Properties predicted by machine learning for real and hypothetical materials (not simulated directly):

## Mg3Ti2O7 (Cmc2_1)
ML-r2SCAN+U results
remark: without LO-TO splitting
top optical phonon: 795 cm⁻¹

## P63/mmc Os(0001) on F-43m CdSe(110)
ML-r2SCAN+rVV10 with HSE06 band edges results
remark: this method failed a lab check
electron barrier: -0.47 eV

## K3Ni2Ir6Au7 (R-3m), (0001) slab
ML-r²SCAN results
surface energy: 0.38 J/m²

## Rh3Ru2IrB9 (R3m)
ML-r²SCAN results
shear modulus: 145 GPa